Estimates, from a fitted model

For each compound: ML-estimated enthalpy of formation [eV/atom]; ML-estimated shear modulus [GPa]; ML-estimated Young modulus [GPa]; ML-estimated modulus of compression [GPa]
MnCu (space group Fm3̄m), -0.02 48.6 130 98
NbCu₂, -0.03 74 200 170
KGa, -0.18 8.3 21 17.1
FeCo4Sn2Pd2Rh, -0.20 57 150 165
Cu0.19Ag0.81I, -0.33 7.0 20 25.4
ZrMg, -0.04 31.6 80 63
K₃S₂O₇, -2.04 14.0 34 27.7
Bi₀.₀₆Pm₁.₉₄O₃, -3.69 55 150 140
Dy₂O₇Pb₂, -2.34 74 190 167
CsNaBr2, -1.98 8.1 21 15.9
DyCu₅Ni₂Ag, -0.13 46.6 130 122
W₂Ge, 0.05 107 280 273
Cr₄O₇, -2.19 105 270 226
Ti₃In (space group P6₃/mmc), -0.20 46.7 130 106
AgSe, -0.10 11.2 30 40.8
Eu₂Pb₂O₇, -2.19 68 170 160
ErIO, -2.99 25.2 61 41.5
HfIr, -0.98 59 160 213
Ti3Pt4, -0.90 59 160 208
Li8Ti3N2Cl14, -1.86 15.8 40 28.0
Cu(AsF₆)₂, -2.14 10.4 26 17.0
PCl₅, -0.75 4.45 11 7.5
YSc₂, -0.13 28.3 71 51
SB₂O₃I₂, -1.40 10.3 25 16.6
Ag8SnTe6, -0.17 12.1 33 41.6
SiTl₄Y, -0.20 15.5 43 50
Se₃As₂O₁₁, -1.09 26.5 67 37.5
YSi5, -0.21 53 130 92
NdV₂, 0.08 19.3 50 75
Pr2Ti2O7, -3.62 82 220 169
KMnCl₂F₁₃, -1.55 6.7 17 12.1
Mo0.18Pt1.82, -0.07 74 210 266